None of the values below was calculated or measured; each is a machine-learned estimate of what the named method would yield. Some random noise has been added.

In the surrogate r2SCAN description of one Mn atom in an interstitial position at the Mo3Si/Si(110) interface (remark: an idealized interface), the segregation energy per dopant atom is -3.0 eV.
Note on an interstitial Ta atom in the interfacial region of Ca (fcc)/Si(111) (remark: an idealized interface): best-site segregation energy with surrogate r2SCAN is -1.9 eV.
We report the surrogate r2SCAN segregation energy (dopant energy at the best interface site minus that inside the semiconductor) for the Al interstitial at an interface site in the Ni2Si/SiGe(001) stack (remark: an idealized interface) as -3.26 eV.
Question: For a single Pt interstitial at the interface of Os (hcp) on Si(111) (remark: an idealized interface), what is the interface segregation energy in surrogate r2SCAN? Answer: about -1.5 eV.
With exchange and correlation described by surrogate r2SCAN, the segregation energy per atom (most stable interface position minus a position inside the semiconductor) for Cu at an interstitial site placed at the CaSi-on-Si(110) interface (remark: an idealized interface) is -0.9 eV.
Surrogate r2SCAN puts the minimum segregation energy (interface minus semiconductor interior, at the most favourable site) for the Na interstitial at the interface that Ge(001) forms with LaSi2 (ThSi2 type) (remark: an idealized interface) at -1.5 eV.
For the Hf interstitial at the Ti (hcp)/Ge(001) interface (remark: an idealized interface), we find the surrogate r2SCAN segregation energy to be -2.3 eV.
Turning to substitutional In on the Si site at the interface between TiAl and SiGe(110) (remark: an idealized interface), the surrogate r2SCAN segregation energy (best interface site versus semiconductor bulk, negative values favour pile-up) amounts to about -0.8 eV.
We consider an extra Hf atom between lattice sites sitting between the amorphous Al2Hf2O7 film and the Si(001) surface (remark: an idealized interface; a learned potential made the glass), for which the surrogate r2SCAN dopant segregation energy is -1.5 eV.
